Calculated results with some random noise added

The gallium-silicon pair (Ga_{Si}–Si_{C}) in 4H-SiC was studied in approximate HSE06 (remark: Ga_Si–Si_C can rearrange into a lower defect), where its E_bind (Ga_{Si}^-1 + Si_{C}^+1 → (Ga_{Si}-Si_{C})^0, positive = bound) equals 1.15 eV.

The lithium-vacancy pair (Li_{Be}–V_{Be}) in wurtzite BeO in P63mc, hexagonal was studied in approximate HSE06 (remark: Li_Be–v_Be can rearrange into a lower defect), where its E_bind (Li_{Be}^-1 + V_{Be}^-2 → (Li_{Be}-V_{Be})^-3, positive = bound) equals -0.95 eV.

The fluorine–vacancy pair moving on the oxygen sublattice in rhombohedral LiTaO3 (q = +1) was studied in approximate r²SCAN, where its migration barrier at least along [1 2 -1] equals 2.03 eV.

N on P's site next to a vacancy of In in zinc-blende InP in F-43m was studied in approximate HSE06 (remark: N_P–v_In(+1) can rearrange into a lower defect; the host may rearrange around N_P–v_In(+1); N_P–v_In can rearrange into a lower defect; v_In(0) can rearrange into a lower defect; the host may rearrange around v_In(0); v_In can rearrange into a lower defect), where its E_bind (N_{P}^0 + V_{In}^0 + h⁺ → (N_{P}-V_{In})^+1, positive = bound) equals 1.63 eV.

The niobium-hydrogen pair (Nb_{Mo}–H_{i}) in 2H-MoS2 was studied in approximate HSE06, where its E_bind (EF = Ev + Eg/2, positive = bound) equals 0.17 eV.

B migration by the interstitial mechanism in Ni in Fm-3m (fcc) was studied in approximate r²SCAN, where its migration barrier in all three dimensions equals 1.78 eV.

Within approximate HSE06, Al on Ti's site next to Mg on Ti's site in tetragonal SrTiO3 in I4/mcm (remark: sensitive to the host's soft mode; the perfect host can distort, which the reference lacks; the host may rearrange around Al_Ti–Mg_Ti(0)) is found to have an acceptor level (0/−1) above Ev of 0.63 eV.

The gallium-tellurium pair (Ga_{As}–Te_{As}) in cubic GaAs was studied in approximate HSE06, where its E_bind (n-type limit, EF = Ec, positive = bound) equals 0.28 eV.